Estimated by a model fitted to DFT

- 3C-SiC (F-43m, No. 216), Pt–Ge defect pair (Pt_Si–Ge_Si): estimated HSE Eb (Ge_Si^{0} + Pt_Si^{1+} → (Ge_Si–Pt_Si)^{1+}, > 0 is attractive) -0.09 eV
- monoclinic HfO2 (P21/c), Nb on Hf's site next to interstitial Cu: ML-HSE Eb (Nb_Hf^{1+} + Cu_i^{1+} → (Nb_Hf–Cu_i)^{2+}, > 0 is attractive) 0 eV